Learned estimates of DFT results for possibly hypothetical materials:

- ErSb in contact with CdS (10-10): ML-r2SCAN interfacial energy -0.99 J/m²
- MgTe (P6₃/mmc, #194), H at an interstitial site, Δμ at the growth limit of lowest defect ΔH_f: ML-r2SCAN+rVV10 with HSE06 band edges (remark: further charges may be stable) defect formation energy with E_F halfway between the VBM and CBM 1.90 eV
- Al₈Ga₄Lu (I4/mmm, #139): ML-PBEsol room-temperature resistivity 14.2 μΩ·cm
- Sm₂OS₂ (P2₁/c, #14), Sm interstitial, Δμ at the growth limit of lowest defect ΔH_f: ML-r2SCAN with HSE06 band edges (remark: further charges may be stable) defect formation energy with E_F halfway between the VBM and CBM 4.28 eV
- AgZr/a-HfO₂ interface: ML-r2SCAN (remark: a learned potential made the glass) unrelaxed work of adhesion 2.13 J/m²
- NbSc₂C₃(114) surface (Immm, #71): ML-r2SCAN work function φ 3.87 eV
- Au₃PdY₂Si₄ (P-4m2, #115): ML-r2SCAN formation enthalpy -0.66 eV per atom
- Nb₆Ba₄O₁₉ (I23, #197): ML-r2SCAN (remark: without LO-TO splitting) maximum zone-center phonon frequency (no LO-TO splitting) 846 cm^-1